# Predictions of a model fitted to DFT for possibly hypothetical materials (not simulated directly)

Calculations on FeCu6Si2 (P4/mmm) with ML-r2SCAN+rVV10 yield a bulk modulus of 164 GPa.
Calculations on intermetallic YPd₂Pt₆ (#12) with ML-r2SCAN meta-GGA yield a bulk modulus of 208 GPa.
With ML-r2SCAN meta-GGA, we obtain for BaSr₉Mg₃Ge₃O₁₉ (#167) a bulk modulus of 107 GPa.
With ML-r2SCAN meta-GGA, we obtain for MgZn2As2 (P-3m1) a bulk modulus of 69 GPa.